Values estimated by a neural network for possibly hypothetical materials:

formula & symmetry & system & theory & remark & result \\
\hline
Co$_{12}$NiGe$_3$ & Pmmm & - & ML-r2SCAN & - & interband ε2 (5 eV) 7.01 \\
Al$_3$VO$_6$ & P2/c & - & ML-r2SCAN+U & - & log moment slope with log volume 0.16 \\
cesium uranyl bromide (Cs$_2$UO$_2$Br$_4$) & P2$_1$/c & temp. 300 K & ML-r2SCAN+rVV10 & - & tunnelling percent of conductivity 38.7 \\
AgIn$_4$ScTe$_8$ & P$\bar{4}$2m & - & ML-r2SCAN+rVV10 and r2SCAN & - & largest thickness coupling k2 0.42 % \\
yttrium oxytelluride (Y$_2$O$_2$Te) & P$\bar{3}$m1 & (0001) slab & ML-r2SCAN & - & filled surface states above valence top 0.214 eV \\
CdCo$_3$Se$_4$ (001) surface & P$\bar{4}$m2 & - & ML-r2SCAN+rVV10 & - & predicted gap at face 0.46 eV \\
LaYMg$_2$Mn$_8$ & R3m & - & ML-r2SCAN & - & elastic constant (C33) 115 GPa \\
Ta$_4$FeNiO$_{12}$ (001) surface & P1 & - & ML-r2SCAN & - & filled surface states above valence top 0.304 eV \\
Y$_3$MgAlS$_7$ & P6$_3$ & temp. 300 K & ML-r2SCAN & - & four phonon percent of heat carrying phonons scattering 4.58 \\
Ga$_3$B & Immm & - & ML-r2SCAN+rVV10 & - & transverse sound speed 2.55 km/s \\
SrCN2 & R-3m & Li on Sr's site & ML-HSE06 & further charges may be stable & transition level below conduction band (0/-1) 3.63 eV \\
TaPt6In & P4/mmm & - & ML-r2SCAN & - & elastic constant (C11) 344 GPa \\